Values estimated by a neural network for known or invented materials

With ML-r2SCAN+rVV10 shifted to the HSE06 gap, we obtain for cubic Al2Sr7GeP8 (P-43n) a predicted onset above band gap of 0.163 eV. With ML-r2SCAN shifted to the HSE06 gap, we obtain for triclinic FeAl3Hf2SrB3N10 (P-1) a predicted onset above band gap of 0.276 eV. With ML-r2SCAN+rVV10 shifted to the HSE06 gap, we obtain for monoclinic AlBi2Te4Br (C2/m) a predicted onset above band gap of 0.392 eV. With ML-r2SCAN shifted to the HSE06 gap, we obtain for trigonal UBaAsO2 (P-3m1) a predicted onset above band gap of 0.088 eV.